Estimates from a network trained on simulations for possibly hypothetical materials:

When Mg3Ga28CrN32 (space group C2/c) is calculated with ML-r2SCAN (remark: without LO-TO splitting), the highest Γ-point phonon frequency is 771 cm⁻¹.
We ran ML-r2SCAN on Ac₃ErTl₄O₁₂ (space group P2₁, monoclinic) and found that its conduction-band effective mass is 0.4 m0.
When CaZnSi2P4 (space group I-4) is calculated with ML-r2SCAN, the conduction-band effective mass is 0.5 m0.
When a-WTa (atomic ratio W:Ta = 65:35) is calculated with ML-r2SCAN (remark: a learned potential made the glass), the ρ is 16.5 g cm⁻³.